Estimates for ideal, clean interfaces

According to estimated r²SCAN+rVV10, PdCoO$_{2}$(01$\bar{1}$2) deposited on Sr$_{2}$Nb$_{2}$O$_{7}$(010) (remark: this method failed a lab check: work of separation) has a work of separation of 0.8 J/m^2.

At the estimated r²SCAN+rVV10 level, the interface between Na(110) and KTaO$_{3}$(110) (cubic perovskite type) (remark: this method failed a lab check: a work of adhesion's change between two substrates) shows a work of separation of 0.81 J/m^2.

At the estimated r²SCAN+rVV10 level, PdGe(101) deposited on hexagonal CdSe(10$\bar{1}$0) (remark: this method failed a lab check: work of separation) shows a work of separation of 1.14 J/m^2.

According to estimated r²SCAN+rVV10, I4/mmm Ba2ZnN2(110) on C2/c Ta2O5(100) has a work of separation of 1.18 J/m^2.

At the estimated r²SCAN+rVV10 level, P63/mmc Co(0001) on Fm-3m GeTe(100) (remark: this method failed a lab check: work of separation) shows a work of separation of 2.19 J/m^2.

At the estimated r²SCAN+rVV10 level, ThNi$_{2}$(0001) deposited on SrO(100) (remark: this method failed a lab check: work of separation) shows a work of separation of 1.28 J/m^2.

At the estimated r²SCAN+rVV10 level, AcH$_{2}$(110) deposited on Cu$_{2}$S(101) (remark: this method failed a lab check: work of separation) shows a work of separation of 1.91 J/m^2.

According to estimated r²SCAN+rVV10, R-3m HgIn(10-14) on R-3m CaGa2As2(10-14) (remark: this method failed a lab check: work of separation) has a work of separation of 0.85 J/m^2.